# Output of a DFT surrogate for possibly hypothetical materials (not calculations)

tetragonal Ag4Pt6S5Se4Te11 in P4_2/mnm, tetragonal by ML-r2SCAN+rVV10 => solar absorptance of an opaque sample 53.7 %
Ta4Ge2CN in P-3m1 by ML-r2SCAN => solar absorptance of an opaque sample 40.1 %
Sc4Pt2Ti in R-3m by ML-r2SCAN => solar absorptance of an opaque sample 48.5 %
hexagonal IrLa6P2 in P-62m, hexagonal by ML-r2SCAN => solar absorptance of an opaque sample 43.3 %